Please note that all values here are machine-learned estimates of the indicated method's results, not actual calculations or measurements. Some random noise has been added.

The surrogate r²SCAN+rVV10 functional places the work of separation (relaxed separated slabs minus the joined interface, per unit area, with the impurity on its preferred side) for the Rh(111)-on-TiN(001) (rock salt structure) interface carrying 3.4 atoms of titanium per square nanometre (remark: this method has passed no lab check, and failed one on pairs that react) at about 3.4 J/m^2.
The value we adopt for the surrogate DFT (r2SCAN) interfacial work of separation (both surfaces relaxed, impurity retained by the one that binds it more strongly) of Mo(110) in contact with LiF(001) (rock salt structure) across an interface containing 1.3e15 aluminum atoms per square centimetre (remark: not checked against measurements) is 0.43 J/m^2.
[surrogate DFT (r2SCAN)] The dopant segregation energy (best interface site relative to the semiconductor interior, negative if the interface is preferred) for a substitutional selenium atom at the interface that Ge(001) forms with TiSi2 (remark: an idealized interface) is -2.8 eV.
With exchange and correlation described by surrogate hybrid DFT (HSE06), the complex binding energy (positive means attraction) for neutral defects for the Zn-Li pair (Znᵢ–Liᵢ) in cubic In₂O₃ is 0.3 eV.
Surrogate DFT (r2SCAN) predicts the minimum segregation energy (interface minus semiconductor interior, at the most favourable site) for a substitutional zinc atom at the interface that Si(001) forms with BaGe6 (remark: an idealized interface) to be -1.9 eV.
In the case of substitutional Re complexed with substitutional Cl in Si, the association energy (neutral pair from neutral constituents, > 0 is attractive) from surrogate hybrid DFT (HSE06) is 2.17 eV.
Estimated best-site segregation energy for an interstitial copper atom in the interfacial region of V4As3 (relaxed from COD 1527137)/Si(111) (remark: an idealized interface) (surrogate DFT (r2SCAN)): about -1.2 eV.
For the best-site segregation energy for antimony occupying one Si site at the YSb/SiGe(110) interface (remark: an idealized interface), the surrogate DFT (r2SCAN) value is about -1.7 eV.
For Nb incorporated on the Ga sublattice complexed with Mo incorporated on the Ga sublattice in GaSb-I, the surrogate hybrid DFT (HSE06) pair binding energy (neutral pair from neutral constituents, energy cost of separating the pair) is 0.6 eV.
